Surrogate-model predictions

Ni2Si(100) grown on NbTe4(110); ML-r2SCAN+rVV10; interface separation energy 1.74 J m-2